Rough figures, taken from calculations and perturbed at random

- c-In2O3, substitutional N on the O sublattice: approximate HSE06 thermodynamic 0/-1 level above the valence band 2.54 eV
- wurtzite GaN in P63mc, Fe atom occupying a Ga site paired with Sc in place of one Ga atom: approximate HSE06 position of the +1/0 level above the VBM -0.15 eV
- α-Al2O3, vacancy on the Al sublattice next to one La atom in place of a host Al atom: approximate HSE06 (remark: La_Al–v_Al(-3) may not be converged; La_Al–v_Al can rearrange into a lower defect) (-1/-3) level measured from the valence band maximum 2.06 eV
- diamond cubic Si, substitutional S on the Si sublattice paired with Se at a Si site: approximate HSE06 E(+2/+1) − E_VBM 0.72 eV